## Bi3InO6 (Ia-3)
ML-r²SCAN results
cohesive energy with spin-orbit coupling: 3.65 eV/atom

## TaLa3N (Pm-3m)
ML-r2SCAN+rVV10 results
permittivity at 633 nm (ε1): -8.6